Estimates, from a fitted model

Columns: ML-estimated refractive index; ML-estimated static relative permittivity
Fm-3m AlF₆LiRb₂ 1.42 7.0
MoH$_{4}$O$_{5}$ (#60) 1.75 7.1
AlNa$_{3}$Sb$_{2}$ 3.17 15
PH$_{4}$ClS$_{4}$ 1.86 5.6
Zn$_{2}$Ag(AsO$_{4}$)$_{2}$ 1.89 9
TlSi3IBr12 1.92 5.3
NaHgF$_{3}$(H$_{2}$O)$_{2}$ 1.51 7.4
KRb3SnPb3F12 1.64 19